These calculated values have been blurred a little, so none is exact

baddeleyite-type HfO2, S substitutional on O paired with a N substitutional on O by approximate HSE06 (remark: the host may rearrange around N_O–S_O(+3); a level of N_O–S_O may be missing) → transition level ε(+1/+3) measured from the VBM 1.98 eV
monoclinic O2Zr, Ge substitutional on Zr paired with a C substitutional on O by approximate HSE06 → transition level ε(-2/+2) measured from the VBM 3.67 eV
ZnTe (F-43m), Ag migration by the interstitial mechanism, zinc-blende, charge +1 by approximate r2SCAN → 3D migration energy barrier Em 0.22 eV
AlN, Ti substitutional on Al paired with a Ge substitutional on Al by approximate HSE06 → transition level ε(-1/+1) measured from the VBM 4.56 eV
wurtzite GaN (P63mc), Be on Ga's site next to Be on Ga's site by approximate HSE06 → transition level ε(-2/-1) measured from the VBM 1.33 eV
4H-CSi, O substitutional on C paired with an Al substitutional on Si by approximate HSE06 → Eb for n-type limit, EF = Ec (energy released on pairing) 0.8 eV
alpha-Al2O3 (R-3c), C on O's site next to Ti on Al's site by approximate HSE06 → Eb for (C_O-Ti_Al)⁺¹ from C_O⁰ + Ti_Al⁺¹ (energy released on pairing) 0.31 eV
HfO4Zr (Pc), Ga substitutional on Hf paired with an Al substitutional on Zr, an ordered alloy by approximate HSE06 (remark: the host may rearrange around Al_Zr–Ga_Hf(+1); the host may rearrange around Al_Zr–Ga_Hf(0)) → transition level ε(0/+1) measured from the VBM 0.55 eV
GaInO4Zn (P2/m), N substitutional on O paired with an Al substitutional on Ga, an ordered alloy by approximate HSE06 (remark: Al_Ga–N_O(+4) has rearranged away from the named sites; Al_Ga–N_O(+4) may not be converged) → transition level ε(+2/+4) measured from the VBM 0.94 eV
β-Ga2O3 (C2/m), C on O's site next to N on O's site by approximate HSE06 → Eb for (C_O-N_O)⁻¹ from C_O⁰ + N_O⁻¹ (energy released on pairing) 1.89 eV
zinc-blende GaAs (F-43m), Cu on Ga's site next to Ga on As's site by approximate HSE06 (remark: Cu_Ga–Ga_As can rearrange into a lower defect) → Eb for neutral pair from neutral constituents (energy released on pairing) 1.8 eV
MgO, O monovacancy paired with a F substitutional on O by approximate HSE06 → transition level ε(+2/+3) measured from the VBM 2.51 eV
α-quartz O2Si, C substitutional on Si paired with a C substitutional on O by approximate HSE06 → transition level ε(0/+1) measured down from the CBM 4.22 eV
AsB (F-43m), Li interstitial migration, zinc-blende, singly positive by approximate r2SCAN → 3D migration energy barrier Em 1.84 eV
C (Fd-3m), Si interstitial migration, diamond-cubic, net charge 0, unpaired electrons: 2 by approximate r2SCAN (remark: If the spin changes on the way, to 0 unpaired electrons, the barrier in r2SCAN could be as low as 4.75 eV; If the spin changes on the way, to 0 unpaired electrons, the barrier in HSE06 could be as low as 4.83 eV, or lower if opposite spins part) → 3D migration energy barrier Em 6.63 eV
zinc blende GeSi, Ga substitutional on Si paired with a Ga substitutional on Si, an ordered alloy by approximate HSE06 → transition level ε(-2/-1) measured from the VBM -0.11 eV
tungstenite (S2W) (P63/mmc), W monovacancy paired with an O substitutional on S by approximate HSE06 → transition level ε(-2/-1) measured from the VBM 0.29 eV
GeO2 (P42/mnm), Hf interstitial migration, rutile, net charge +4 by approximate r2SCAN (remark: In r2SCAN a form with the displaced host atom further from the guest, or the host further rearranged, lies up to 0.7 eV below the lowest compact form) → [0 0 1] migration barrier 1.91 eV